Estimates from a network trained on simulations for possibly hypothetical materials (not simulated directly).

Formula  Theory  Remark  Result
amorphous Si76Y24 oxide  ML-r²SCAN  a learned potential made the glass  predicted bandgap with tail states 4.77 eV
amorphous Mg53As29Sr18 oxynitride with 22% N  ML-HSE  a learned potential made the glass  predicted bandgap with tail states 3.68 eV
amorphous Si74Ti19Sr7 oxynitride with 13% N  ML-r²SCAN  a learned potential made the glass  predicted bandgap with tail states 2.46 eV
glassy As₆₈Te₃₂  ML-r²SCAN+D3  a learned potential made the glass  predicted band gap E_g excluding band-tail states 1.09 eV
glassy Ge₂₉Si₁₇Se₅₄  ML-r²SCAN+D3  a learned potential made the glass  predicted band gap E_g excluding band-tail states 1.72 eV
glassy 58.4Y₂O₃·18.6Al₂O₃·23SiO₂  ML-r²SCAN  a learned potential made the glass  predicted bandgap with tail states 4.27 eV
glassy Ga₂₆As₅₈S₁₆  ML-HSE  a learned potential made the glass  predicted band gap E_g excluding band-tail states 1.96 eV
amorphous Si85Ti8Mg7 oxynitride with 10% N  ML-r²SCAN  a learned potential made the glass  predicted bandgap with tail states 2.60 eV